Estimated by a model fitted to DFT

Within surrogate HSE06, C at a site normally held by Si and an interstitial Si atom on neighbouring sites in silicon is found to have a binding energy (positive if they attract) (C_Si(0) + Si_i(0) → C_Si–Si_i(0)) of 1.39 eV.
Within ML-predicted HSE06, the first-neighbour pair formed by F substituting for O and one Ta atom in place of a host Ga atom in beta-Ga2O3 in C2/m is found to have an equilibrium binding energy at mid-gap of -1.01 eV.
Within surrogate HSE06, interstitial Ni directly beside the Sr-on-Hf substitution in monoclinic HfO2 is found to have a binding energy for Sr_Hf(-2) + Ni_i(+2) → Sr_Hf–Ni_i(0) of 1.39 eV.
Within ML-HSE06, the Mg_B-V_B complex in cubic BN is found to have an energy released by the reaction Mg_B(0) + v_B(0) → Mg_B–v_B(0) of 2.29 eV.
A nearest-neighbor pair of a Sr_Al substitution and a Ga atom occupying an Al site in theta-Al2O3 in C2/m was studied in estimated HSE06, where its neutral-state association energy equals 0.06 eV.
Within ML-estimated HSE06, the 1NN complex of S substituting for C with a single Na interstitial in 4H-SiC is found to have a stabilization energy of the pair in S_C(+2) + Na_i(+1) → S_C–Na_i(+3) of -0.91 eV.
Within surrogate HSE06, Be substituting for C with Be occupying one C site as its nearest neighbour in diamond is found to have a stabilization energy of the pair in Be_C(-2) + Be_C(-1) → Be_C–Be_C(-3) of -1.48 eV.
Within ML-predicted HSE06, the Cu_i-Mn_i complex in wurtzite GaN is found to have a binding energy (positive if they attract) (Cu_i(+1) + Mn_i(0) + e⁻ → Cu_i–Mn_i(0)) of 0.89 eV.
Within ML-estimated HSE06, S on the O sublattice adjacent to Ag on the Si sublattice in alpha-quartz SiO2 in P3221 is found to have a binding energy (positive if they attract) (Ag_Si(+1) + S_O(+1) → Ag_Si–S_O(+2)) of 6.32 eV.
Within ML-HSE06, an extra Cr atom between lattice sites in the first coordination shell of substitutional Ga on the Sn site in rutile SnO2 is found to have a binding energy of the 0 complex of 1.01 eV.
Interstitial Co next to interstitial Cr in monoclinic ZrO2 in P21/c was studied in ML-HSE06, where its binding energy of the pair in charge state +3 equals -0.01 eV.
Within ML-HSE06, the Ca_Si-P_Si complex in β-Si3N4 is found to have a binding energy for E_F pinned at mid-gap of 1.68 eV.
Within estimated HSE06, As substituting for In adjacent to a single Fe interstitial in bixbyite In2O3 in Ia-3 is found to have a binding energy (positive if they attract) (between neutral defects) of 0.83 eV.
Within ML-estimated HSE06, the Ge_Hf substitutional defect as a nearest neighbour of one La atom in place of a host Zr atom in HfZrO4 in Pc (an ordered alloy) is found to have a binding energy evaluated at the conduction band's bottom of -0.02 eV.
Within ML-predicted HSE06, a complex of Be at a Ge site and substitutional Zn on the Ge sublattice in germanium is found to have a binding energy of the neutral pair of -0.29 eV.
One C atom in place of a host O atom and the H_i defect on neighbouring sites in wurtzite ZnO in P63mc was studied in ML-predicted HSE06, where its binding energy (positive if they attract) (Fermi level at the conduction band's bottom) equals 1.47 eV.